Rough figures, taken from calculations and perturbed at random

According to approximate HSE06, the C_O-Ge_Al pair in alpha-Al2O3 (R-3c) has a +1/0 thermodynamic level (from VBM) of 2.53 eV.
According to approximate HSE06, a complex of a V_Hf vacancy and a H_i interstitial in HfO2 (Pca21) (remark: the host may rearrange around v_Hf–H_i(0)) has a 0/-1 level, VBM-referenced of 1.55 eV.
At the approximate HSE06 level, interstitial F and one Mg atom in place of a host Si atom on neighbouring sites in 4H-SiC shows a -1/-3 ionization level above the VBM of 2.17 eV.
According to approximate HSE06, B on Ga's site next to Cu on Ga's site in zinc-blende GaAs (F-43m) has a thermodynamic -1/-2 level above the valence band of 0.47 eV.
According to approximate HSE06, the Li_Zn-Zn_Ga pair in InGaZnO4 (P2/m) (an ordered alloy) has a (-1/-2) level measured from the valence band maximum of 1.13 eV.
According to approximate HSE06, P in place of one Ge atom in alpha-quartz GeO2 (remark: the host may rearrange around P_Ge(-1)) has a +1/-1 ionization level above the VBM of 6.03 eV.
At the approximate HSE06 level, Re on W's site next to a vacancy of Se in bulk 2H-WSe2 shows a thermodynamic 0/-1 level above the valence band of 1.05 eV.
At the approximate HSE06 level, tin in place of one indium atom beside a nitrogen atom occupying an oxygen site in bixbyite In2O3 (Ia-3) shows a thermodynamic charge transition level (+1/0) from the valence band of 1.83 eV.